Surrogate-model predictions for real and hypothetical materials (not calculations)

crystal  symmetry  method  figure of merit ρ_0λ [×10⁻¹⁶ Ω m²]
Bi₄S₅  R3m  ML-r²SCAN+rVV10  194
Ge₅Sc₄P₄O₄Cl₂  I4/mmm  ML-DFT-r2SCAN  45.2
HfNbMn4  F-43m  ML-DFT-r2SCAN  22.5
Al₇AgCa₂  P4mm  ML-DFT-r2SCAN  25.4
BiRh₄Pt₃  R-3m  ML-DFT-r2SCAN  10.9
Al₃IrTi₂  P6₃/mmc  ML-DFT-r2SCAN  22.0
Mn3Zn5Fe9MoIr6  R-3  ML-DFT-r2SCAN  20.3
Ga₇Ni₂Ag₃  Cmmm  ML-DFT-r2SCAN  12.4
Zn₅₅In₂Ge₅Au₃  Cmm2  ML-DFT-r2SCAN  17.5
SnInCa₄P₂  Amm2  ML-r²SCAN+rVV10  40.1
In₃PdRh₂Fe₃  P-62m  ML-DFT-r2SCAN  15.0
Ga₇Mn₅Ba  Imm2  ML-DFT-r2SCAN  33.7
Sc6Te2PS3  C2/m  ML-DFT-r2SCAN  25.6
Zr₈MnTa₃  R3m  ML-DFT-r2SCAN  22.3
Pt₃Ca₅  C2/m  ML-DFT-r2SCAN  32.6
AlCa₅  Pnma  ML-DFT-r2SCAN  40.7
Ga₂InPd₂  P6₃/mmc  ML-DFT-r2SCAN  11.9
Y₄NSe₂Te  P2/m  ML-DFT-r2SCAN  30.3
SnNi₂Tm₂  P4/mbm  ML-DFT-r2SCAN  14.3
Sr5Ga4As6Pd3Au2  P-3m1  ML-DFT-r2SCAN  37.9
Zn₃Ag₇  C2/m  ML-DFT-r2SCAN  9.3
MgPt9Sb2  P4/mmm  ML-DFT-r2SCAN  31.0
Al₃PtRh₂Mg₃  P-62m  ML-DFT-r2SCAN  14.4
Mg₄₄HfLa₃Ca₄  Im-3m  ML-DFT-r2SCAN  29.4